Machine-learning estimates, not calculations

compound, method, remark, work of separation [J/m²]
RuAl(111) (Pm-3m) on NbGa3(001) (I4/mmm), ML-r²SCAN+rVV10, -, 4.25
Ba2ZnAs2(010) (Ibam) on CdO(100) (Fm-3m), ML-r²SCAN+rVV10, -, 0.81
NiSi(011) (Pnma) on Mo3Ga(100) (Pm-3n), ML-r²SCAN+rVV10, -, 4.21
Nb(110) (Im-3m) on Mg2SiO4(010) (Pnma), ML-r²SCAN+rVV10, this method failed a lab check: work of separation, 1.58